Surrogate-model predictions

Within ML-predicted HSE06, Si on Ga's site next to Ta on Ga's site in monoclinic Ga2O3 (remark: shallow levels aren't counted) is found to have a distance of the +2/+1 level below the conduction band of 0.63 eV. A substitutional Al impurity paired with vanadium at an interstitial site in diamond cubic silicon in #227 was studied in ML-hybrid DFT (HSE06) (remark: shallow levels aren't counted), where its E_CBM - E(+2/+1) equals 1.12 eV. The F_O-K_i pair in alpha-quartz SiO2 in P3221 was studied in ML-predicted HSE06 (remark: shallow levels aren't counted), where its depth of the 0/-2 level below the CBM equals 0.31 eV. A Li atom at an interstitial site beside B on the Zn site in zinc-blende ZnS was studied in ML-estimated HSE06 (remark: shallow levels aren't counted), where its depth of the +2/0 level below the CBM equals 0.94 eV. Within ML-predicted HSE06, Be at a site normally held by Ga directly beside Na at a site normally held by Ga in zinc-blende GaAs in F-43m (remark: shallow levels aren't counted) is found to have a E_C − ε(-1/-2) of 0.95 eV. Te on O's site next to interstitial C in bixbyite Y2O3 was studied in surrogate HSE06 (remark: shallow levels aren't counted), where its charge transition level (-1/-2) below the conduction band minimum equals 1.73 eV. Within surrogate HSE06, Ge on C's site next to interstitial Mn in 4H-SiC in P63mc (remark: shallow levels aren't counted) is found to have a E_C − ε(+1/0) of 0.92 eV. Within ML-predicted HSE06, O in place of one P atom paired with substitutional Ti on the Ga sublattice in 3C-GaP (remark: shallow levels aren't counted) is found to have a +2/+1 thermodynamic level below the CBM of 1.85 eV. Within ML-estimated HSE06, Ta on the Hf sublattice and Ti occupying one Hf site on neighbouring sites in monoclinic HfO2 in P21/c (remark: shallow levels aren't counted) is found to have an energy of the -2/-3 transition below the conduction band bottom of 0.06 eV. Within surrogate HSE06, a nearest-neighbor pair of Fe substituting for Al and As at a N site in 2H-AlN (remark: shallow levels aren't counted) is found to have a transition level below conduction band (+4/+3) of 5.51 eV. A nearest-neighbor pair of a F interstitial and Sb at an Al site in sapphire (Al2O3) was studied in ML-HSE06 (remark: shallow levels aren't counted), where its +2/+1 level below the conduction band minimum equals 7.4 eV. The first-neighbour pair formed by the O-on-Ge substitution and the Te-on-O substitution in rutile GeO2 in P42/mnm was studied in ML-estimated HSE06 (remark: shallow levels aren't counted), where its depth of the +4/+3 level below the CBM equals 3.02 eV.